Rough figures, taken from calculations and perturbed at random.

Next is rhombohedral Bi2Se3(0001) covered by cubic C(111), where approximate r2SCAN+rVV10 with HSE06 band edges puts the valence offset (film less substrate) at -0.5 eV.
Method: approximate r2SCAN+rVV10 with HSE06 band edges; property: valence offset (film less substrate); structure: tetragonal CaHI(001) covered by β-PbF2(110); value: -1.18 eV.
We report the approximate r2SCAN+rVV10 with HSE06 band edges valence offset (film less substrate) for half-Heusler VFeSb(100) covered by monoclinic V2Se9(110) as about 0.1 eV.
Result for c-BN(100) covered by tetragonal AgTcO4(001), approximate r2SCAN+rVV10 with HSE06 band edges level, valence offset (film less substrate): about -0.8 eV.
Our approximate r2SCAN+rVV10 with HSE06 band edges estimate of the valence offset (film less substrate) for orthorhombic PbBr2(100) covered by tetragonal AlInP2(112) [zincblende (110)] is about 1.6 eV.
With the approximate r2SCAN+rVV10 with HSE06 band edges functional, the valence offset (film less substrate) for P63mc ZnS(0001)A [4H polytype] on Fm-3m CeO2(111) works out to 0.96 eV.
The approximate r2SCAN+rVV10 with HSE06 band edges number for the valence offset (film less substrate) of rhombohedral LaAlO3(0001) covered by orthorhombic Sr2Si(100) is 4.7 eV.
For reference, the approximate r2SCAN+rVV10 with HSE06 band edges valence offset (film less substrate) for R-3m Sr3V2O8(01-12) on P42/nmc ZrO2(001) is 0.0 eV.
The approximate r2SCAN+rVV10 with HSE06 band edges prediction for the valence offset (film less substrate) of trigonal BiPO4(10-10) covered by cubic AlAs(110) is about 2.79 eV.
With approximate r2SCAN+rVV10 with HSE06 band edges, the valence offset (film less substrate) for Pm-3m SrTiO3(110) on R-3m AgInO2(01-12) is -0.7 eV.
The approximate r2SCAN+rVV10 with HSE06 band edges functional places the valence offset (film less substrate) for chalcopyrite AgAlTe2(101) covered by fluorite CaF2(110) at about -3.51 eV.
